Machine-learning estimates, not calculations

According to ML-HSE06 hybrid DFT, a Na$_\text{i}$-V$_\text{Ge}$ pair in Ge (remark: shallow levels aren't counted) has a (2−/−) defect level below the bottom of the conduction band of 0.45 eV.
At the ML-HSE06 hybrid DFT level, an Y$_\text{Al}$-C$_\text{Al}$ pair in AlN (remark: shallow levels aren't counted) shows a (0/+) defect level below the bottom of the conduction band of 1.8 eV.